Estimated by a model fitted to DFT

hexagonal NbB2(0001)/SiO2(101) [P4_12_12] interface by surrogate r2SCAN+rVV10 (remark: this method failed a lab check: work of separation) -> work of separation 2.64 J/m²
tetragonal Ba2ZrS4(001)/cubic In2O3(100) interface by surrogate r2SCAN+rVV10 -> work of separation 1.41 J/m²
cubic SrPd2(100)/orthorhombic LaRh(001) interface by surrogate r2SCAN+rVV10 -> work of separation 2.22 J/m²
cubic VIr3(110)/orthorhombic SnWO4(010) interface by surrogate r2SCAN+rVV10 (remark: this method failed a lab check: work of separation) -> work of separation 1.7 J/m²
orthorhombic Co2Si(101)/tetragonal HfGeO4(103) interface by surrogate r2SCAN+rVV10 (remark: this method failed a lab check: work of separation) -> work of separation 2.19 J/m²
orthorhombic Rb2P3(001)/rhombohedral KNdTe2(10-14) interface by surrogate r2SCAN+rVV10 -> work of separation 0.28 J/m²
tetragonal Mo5Si3(110)/cubic Ag(110) interface by surrogate r2SCAN+rVV10 -> work of separation 2.43 J/m²
cubic Nb3Al2C(110)/orthorhombic SrY2O4(001) interface by surrogate r2SCAN+rVV10 (remark: this method failed a lab check: work of separation) -> work of separation 1.65 J/m²